The following values are all machine-learning estimates of the named functional's results, rather than calculations or measurements. Some random noise has been added.

The ML-estimated r²SCAN data give the segregation energy (best interface site versus semiconductor bulk, negative values favour pile-up) for the Sn_Si substitutional defect located at the Si(001)/NbAu2 boundary (remark: an idealized interface) as -0.2 eV.
In the ML-estimated r²SCAN description of oxygen at an interstitial site where Hf meets Si(110) (remark: an idealized interface), the interface segregation energy is about -2.09 eV.
We consider the H_i defect where TaC meets Si(110) (remark: an idealized interface), for which the ML-estimated r²SCAN segregation energy (minimum dopant energy over interface sites minus its energy within the semiconductor) is -1.9 eV.
ML-estimated r²SCAN | YPd3 on Ge(001) with the Ni_i defect at the interface (remark: an idealized interface) | segregation energy (best interface site versus semiconductor bulk, negative values favour pile-up) | about -1.1 eV
What does ML-estimated r²SCAN give for the energy of segregation (dopant at the optimal interface site minus dopant in the semiconductor) of Ba (bcc) on Si(001) with a single tellurium atom replacing Si at the interface (remark: an idealized interface)? -2.1 eV.
Within ML-estimated r²SCAN, the segregation energy per atom (most stable interface position minus a position inside the semiconductor) for nickel at an interstitial site at the interface of Si(001) with an overlayer of amorphous Y2O3 (remark: an idealized interface; a learned potential made the glass) comes to -0.09 eV.
In ML-estimated r²SCAN, the interface segregation energy (lowest-energy interface site minus semiconductor bulk site) associated with a substitutional nitrogen atom at the interface of Cd on Si(111) (remark: an idealized interface) is -1.9 eV.
ML-estimated r²SCAN minimum segregation energy (interface minus semiconductor interior, at the most favourable site) for a substitutional gallium atom at the junction of ZrSi2 (C49) and SiGe(001) (remark: an idealized interface): -0.61 eV.
Checked the ML-estimated r²SCAN bulk-to-interface segregation energy for LaZn4 on Si(001) with selenium at a site normally held by Si at the interface (remark: an idealized interface) and got -3.3 eV.
Estimated solute segregation energy (energy with the dopant at its preferred interface site less that with it in the semiconductor) for a single hafnium interstitial at the interface that Si(001) forms with AuSn (relaxed from COD 1510301) (remark: an idealized interface) (ML-estimated r²SCAN): -2.4 eV.
The ML-estimated r²SCAN result for the dopant segregation energy (positive if the dopant prefers the semiconductor interior to every interface site) of sulfur occupying one Si site located at the SiGe(110)/Ni boundary (remark: an idealized interface) is -2.18 eV.
Entry for the selenium-on-Si substitution at the interface of PdSi on Si(110) (remark: an idealized interface): ML-estimated r²SCAN segregation energy = about -1.9 eV.
In this work, the minimum segregation energy (interface minus semiconductor interior, at the most favourable site) for an interface between Ti and SiGe(110) containing the antimony-on-Si substitution (remark: an idealized interface) at the ML-estimated r²SCAN level is -1.3 eV.
[ML-estimated r²SCAN] The dopant segregation energy (best interface site relative to the semiconductor interior, negative if the interface is preferred) for an interface between Ni2Si and Ge(001) containing substitutional selenium on the Ge site (remark: an idealized interface) is about -2.3 eV.
In the case of substitutional tellurium on the Si site at the boundary between SiGe(001) and a film of LuSi (remark: an idealized interface), the segregation energy per atom (most stable interface position minus a position inside the semiconductor) from ML-estimated r²SCAN is -0.6 eV.
